In the case of Al2 Cr1 Mg2 Se5 Te3, the room-temperature ML-estimated band gap is 1.38 electronvolts.
In the case of Ba1 K2 Nb2 Se11, the room-temperature ML-estimated band gap is 1.65 electronvolts.
In the case of Br1 Hg1 Pt1, the room-temperature ML-estimated band gap is 3.16 electronvolts.
In the case of LiBa0.06Mg0.94N, the room-temperature ML-estimated band gap is 3.38 electronvolts.